Surrogate-model predictions

When P6/mmm YCu5(0001) on P4/mmm NbRu(110) is calculated with ML-r²SCAN+rVV10, the work of separation is 3.78 J m-2.
When the fcc Rh(100)/cubic GaP(100) interface is calculated with ML-r²SCAN+rVV10 (remark: this method failed a lab check: work of separation), the work of separation is 4.22 J m-2.
When the cubic PrB₆(111)/cubic SrTl(110) interface is calculated with ML-r²SCAN+rVV10, the work of separation is 1.24 J m-2.
We ran ML-r²SCAN+rVV10 on Cmcm TiSi2(021) on Fm-3m LiI(111) (remark: this method failed a lab check: work of separation) and found that its work of separation is 0.42 J m-2.
We ran ML-r²SCAN+rVV10 on the tetragonal Tb₂O₂Te(101)/rhombohedral CaUO₄(011̄2) interface and found that its work of separation is 1.24 J m-2.
When the tetragonal TiAl₃(001)/delafossite CuCrO₂(11̄02) interface is calculated with ML-r²SCAN+rVV10 (remark: this method failed a lab check: work of separation), the work of separation is 1.96 J m-2.
We ran ML-r²SCAN+rVV10 on the hexagonal Ti(0001)/cubic ZnS(110) interface (remark: this method failed a lab check: work of separation) and found that its work of separation is 2.66 J m-2.
We ran ML-r²SCAN+rVV10 on the rhombohedral RbSmS₂(112̄0)/4H-CdBr₂(0001) [4H polytype] interface and found that its work of separation is 0.26 J m-2.
When the hexagonal SrP(101̄0)/cubic Li₂Se(110) interface is calculated with ML-r²SCAN+rVV10, the work of separation is 0.87 J m-2.
We ran ML-r²SCAN+rVV10 on an AgMg(110)/polar orthorhombic hafnia-structured HfO₂(100) stack (remark: this method failed a lab check: a work of adhesion's change between two substrates) and found that its work of separation is 1.02 J m-2.
We ran ML-r²SCAN+rVV10 on Fd-3m LaPt2(110) on P42/mnm IrO2(100) and found that its work of separation is 3.31 J m-2.
We ran ML-r²SCAN+rVV10 on Im-3m Cr(110) on Fddd Sc2Te3(001) (remark: this method failed a lab check: work of separation) and found that its work of separation is 1.59 J m-2.
When the orthorhombic Ni₃B(010)/orthorhombic ZrSi(010) interface is calculated with ML-r²SCAN+rVV10, the work of separation is 4.79 J m-2.
When the WC-type MoP(101̄0)/cubic Ca(110) interface is calculated with ML-r²SCAN+rVV10, the work of separation is 2.83 J m-2.
We ran ML-r²SCAN+rVV10 on the vacancy-ordered double perovskite Cs₂ZrCl₆(110)/monoclinic Cu₂GeS₃(010) interface and found that its work of separation is 0.27 J m-2.
When the cubic BeS(110)/hexagonal AlN(112̄0) interface is calculated with ML-r²SCAN+rVV10, the work of separation is 0.83 J m-2.